{"compound": "tungsten containing dissolved manganese at 450 kelvin", "method": "ML-r2SCAN meta-GGA", "ΔG_seg (bulk → GB) [eV]": -0.7}
{"compound": "gold containing dissolved boron at 700 kelvin", "method": "ML-r2SCAN meta-GGA", "ΔG_seg (bulk → GB) [eV]": -0.2}
{"compound": "Be-doped hcp-Co at 850 K", "method": "ML-r2SCAN meta-GGA", "ΔG_seg (bulk → GB) [eV]": -0.3}
{"compound": "iridium containing dissolved palladium at 750 kelvin", "method": "ML-r2SCAN meta-GGA", "ΔG_seg (bulk → GB) [eV]": -0.3}